# Surrogate-model predictions for real and hypothetical materials

| Crystal | Space group | System | Functional | Isotopically pure lattice thermal conductivity [W/m-K] |
|---|---|---|---|---|
| Ca2NbO7P | Cm, no. 8 | at 300 K | ML-r2SCAN+U | 2.40 |
| Zn14Be2CaBa7P16 | P1, no. 1 | at 300 K | ML-DFT (r2SCAN) | 1.99 |